{"compound": "Ba2ZrTiSb4", "space_group": "Pm", "method": "ML-r2SCAN", "shear modulus [GPa]": 23.7}
{"compound": "a-Zr0.7La0.3O1.85/GaN stack", "method": "ML-r2SCAN with hybrid band edges", "remark": "a learned potential made the glass; this method failed a lab check", "electron barrier [eV]": 1.54}
{"compound": "Ag6PdF8 (silver palladium fluoride)", "space_group": "R-3", "method": "ML-r2SCAN", "static dielectric constant": 10.6}
{"compound": "amorphous As21W20S29Se30", "method": "ML-r2SCAN with HSE06's shift", "remark": "a learned potential made the glass; this method failed a lab check", "estimated Tauc gap [eV]": 1.73}
{"compound": "Y8As7PBr48", "space_group": "Pmmm", "method": "ML-r2SCAN", "electronic permittivity by r2SCAN": 3.72}
{"compound": "Tl2Ca(CO3)2", "space_group": "R-3m", "system": "C_Tl, in the growth limit that most favours this defect", "method": "ML-r2SCAN with HSE06 band edges", "remark": "further charges may be stable", "formation energy with Fermi level in mid gap [eV]": 3.07}
{"compound": "LiTlPaS3", "space_group": "Cmcm", "method": "ML-r2SCAN and r2SCAN+rVV10", "static dielectric constant": 17.0}
{"compound": "film of hexagonal Ru(0001) on TbFeO3(11-20) (R3c)", "method": "ML-r2SCAN+rVV10 with HSE06 band edges", "remark": "this method failed a lab check; 4f levels left out", "electron barrier [eV]": 1.46}
{"compound": "film of C15 YNi2(110) on chalcopyrite ZnSnSb2(100)", "method": "ML-r2SCAN+rVV10 with HSE06 band edges", "remark": "this method failed a lab check", "electron barrier [eV]": 0.30}
{"compound": "Zr2Rh/InAs(001) metal-semiconductor junction", "method": "ML-r2SCAN", "interface energy [J/m²]": -0.47}
{"compound": "SrMg2Bi2 intermetallic", "space_group": "P-3m1", "system": "Te_Bi", "method": "ML-HSE06", "remark": "further charges may be stable", "transition level above valence band (+1/0) [eV]": 1.15}
{"compound": "melt-quenched amorphous Si–Ta–O–N (27.4 at.% Si, 7.7 at.% Ta, 46 at.% O and 18.8 at.% N)", "method": "an ML model of a learned potential", "density [g/cm³]": 3.75}
{"compound": "cubic ZnS(110)/tetragonal Pb2ZrTiO6(110) [perovskite (100)] interface", "method": "ML-r2SCAN+rVV10 with HSE06 band edges", "valence offset (film less substrate) [eV]": 0.53}
{"compound": "BiAlCr2O6 (bismuth aluminum chromium oxide)", "space_group": "R3", "method": "ML-r2SCAN+U", "bulk modulus [GPa]": 195}
{"compound": "c-BN(110)/cubic GaAs(100) interface", "method": "ML-r2SCAN+rVV10 with HSE06 band edges", "valence offset (film less substrate) [eV]": -3.06}
{"compound": "CdSnMo2O6 (cadmium tin molybdenum oxide)", "space_group": "R3", "method": "ML-r2SCAN+U", "remark": "without LO-TO splitting", "highest zone-center phonon [cm⁻¹]": 651}
{"compound": "ZnO/Ga0.9375In0.0625N heterostructure, (10−10) orientation, at the in-plane lattice constant of Al0.75Ga0.25N", "method": "ML-HSE06 + spin-orbit coupling", "remark": "this method failed a lab check", "hole barrier from the first layer into the second [eV]": 0.00}
{"compound": "Rb3CaTm3In2Te10", "space_group": "P-1", "method": "ML-r2SCAN+rVV10", "shear modulus [GPa]": 15.0}
{"compound": "Fe51P29Sn13Ge7 glass", "method": "ML-r2SCAN", "remark": "a learned potential made the glass", "density [g/cm³]": 6.66}
{"compound": "1L MoTe2 on a Nb2CS2 electrode", "method": "ML-r2SCAN+rVV10", "unrelaxed work of separation [J/m²]": 0.36}
{"compound": "R-3c PrAlO3(10-14) on Fdd2 Sr3P4(100), fit 2", "method": "ML-r2SCAN+rVV10 with HSE06 band edges", "remark": "4f levels left out", "valence offset (film less substrate) [eV]": -3.42}
{"compound": "ordered BaMg1.5Cd0.5P2", "space_group": "P-3m1", "method": "ML-r2SCAN+rVV10, without spin-orbit coupling, over all directions", "electron effective mass [electron masses]": 0.47}
{"compound": "ordered KRbCrIn1.5Ga0.5O7", "space_group": "P31c", "method": "ML-r2SCAN", "remark": "without LO-TO splitting", "highest zone-center phonon [cm⁻¹]": 948}
{"compound": "Na2BeCd3Te4Se2", "space_group": "P-1", "system": "V_Be^×, beryllium-rich environment", "method": "ML-r2SCAN+rVV10", "formation energy [eV]": 2.43}
{"compound": "BaMgPt2O6 (barium magnesium platinum oxide)", "space_group": "C2/m", "system": "(100) surface", "method": "ML-r2SCAN", "surface energy [J/m²]": 0.96}
{"compound": "YCu2FeO2Se2", "space_group": "P4mm", "method": "ML-r2SCAN", "static dielectric constant": 26.2}
{"compound": "Au", "system": "single sulfur impurity atom", "method": "ML-r2SCAN", "heat of solution from its element [eV]": 1.44}
{"compound": "LaAg5F8", "space_group": "I-4m2", "method": "ML-HSEsol", "estimated band gap [eV]": 2.63}
{"compound": "monoclinic In6S7(001) covered by cubic SiGe(110)", "method": "ML-r2SCAN+rVV10", "remark": "this method failed a lab check", "work of separation [J/m²]": 1.20}
{"compound": "PtAlNbO6 (platinum aluminum niobium oxide)", "space_group": "P-421m", "method": "ML-HSE06", "estimated band gap [eV]": 2.59}
{"compound": "amorphous Ge51S9Se40", "method": "ML-r2SCAN+D3", "remark": "a learned potential made the glass", "formation energy [eV/atom]": -0.11}
{"compound": "GeMo2N4", "space_group": "Pc", "method": "ML-HSE06", "estimated band gap [eV]": 0.22}